Approximate values: calculated results with some random noise added.

The table lists the approximate r2SCAN (Ansatz, on a learned potential's structure, mesh ang: 24, spin orbit: True) grain boundary segregation energy per defect for a Σ5 (210) grain boundary in iridium with chlorine replacing the host atom at the spacious site as about -2.5 eV.
Our approximate PBE0 estimate of the metastable E(2-/3-) - E_VBM for a nearest-neighbor Ge(Al)–Y(Al) pair in α-alumina (remark: Ge_Al–Y_Al(-3) may not be converged; some electrons of Ge_Al–Y_Al(-3) may be the host's own) is about 8.07 eV.
For the E_b (energy cost of separating the pair) for neutral pair from neutral constituents of Sr on Hf's site next to Ti on Hf's site in HfO2 (Pca21) (remark: the host may rearrange around Sr_Hf–Ti_Hf(0)), approximate HSE06 yields about 0.78 eV.
Note that the approximate r2SCAN+rVV10 with HSE06 band edges valence band offset (LiI relative to RbLaSe2) for Fm-3m LiI(100) on R-3m RbLaSe2(10-11) is -1.03 eV.
The approximate r2SCAN functional places the rigid work of separation for a-HfSiO4 with a crystalline ZrN overlayer, with 2 interfacial O atoms per nm² (remark: a learned potential made the glass) at 2.43 J/m2.
The entry for vacancy-assisted diffusion of substitutional Sn on Al sites in corundum alumina (-2 charge state) (remark: 1 of the search's elastic bands or relaxations gave no result, which could hide a lower path) records the approximate r2SCAN upper limit of the migration energy for three-dimensional diffusion as 2.26 eV.
If approximate r2SCAN is used for the In0.5Al0.5P/In0.5Ga0.5P(001) heterojunction, the resulting conduction band offset (In0.5Al0.5P relative to In0.5Ga0.5P) is about 0.4 eV.
We report the approximate HSE06 migration barrier for 3D percolation for S diffusing interstitially in anatase titanium dioxide (+2 charge state) as about 1.27 eV.
Going by approximate HSE06 + SOC, the conduction band offset (Si0.90625Sn0.09375 relative to Si0.34375Ge0.65625) for Si0.34375Ge0.65625/Si0.90625Sn0.09375 on Ge(001) should be -0.4 eV.
Using approximate r2SCAN, we find that the E(1+/0) - E_VBM for C on Ga's site next to Li on Ga's site in wurtzite GaN (P63mc) is -0.14 eV.
Using approximate HSE06, we find that the E_b (energy cost of separating the pair) for E_F at midgap for a nearest-neighbor Al(Ga)–Hf(In) pair in IGZO (InGaZnO4) (No. 10, atomically ordered alloy) is -0.21 eV.
System: a-SiO2 with an Al3Ag overlayer (remark: a learned potential made the glass); functional: approximate r2SCAN; rigid work of separation: about 0.2 J/m2.
System: a film of tetragonal PaAs2 (101) on monoclinic Lu2SiO5 (11-1) (remark: this method failed a lab check: a barrier's change between two metals on one substrate); functional: approximate r2SCAN+rVV10 with HSE06 band edges; p-SBH: about 3.44 eV.
If approximate r2SCAN+rVV10 with HSE06 band edges is used for a bilayer with PtTe2 on top of MoTe2 (remark: this method failed a lab check: barrier for holes), the resulting valence band offset (MoTe2 relative to PtTe2) is about -0.19 eV.
In the approximate r2SCAN (Ansatz, unrelaxed, k points: 4) description of Si-site As at the junction of amorphous Ti0.50(Si,Ge)0.50 with Si0.5Ge0.5 (sample no. 12, layer 1, site no. 1, local environment: 2 Ge, 2 Si), the ΔΦ_Bn is about -0.48 eV.
Method: approximate r2SCAN; property: relative energy (Ge site in bulk-like Si0.5Ge0.5 vs. main interface site); structure: Pb replacing Ge or Si at the interface between Si0.5Ge0.5 and the Si(001) substrate (2D concentration of 1.69×10¹⁴ atoms per cm²) (remark: the alloy is an ordered stand-in); value: 0.09 eV.
